Estimates for ideal, clean interfaces

Q: What does surrogate r2SCAN+rVV10 give for Ti₃Al(0001) (P6₃/mmc) on Pt(110) (Fm3̄m)?
A: The interfacial work of separation is 5.81 J m⁻².

Task: estimate the surrogate r2SCAN+rVV10 result for Pm-3m NbO(100) on Cmcm SnSe(010) (remark: this method failed a lab check: work of separation).
Answer: interfacial work of separation 1.65 J m⁻²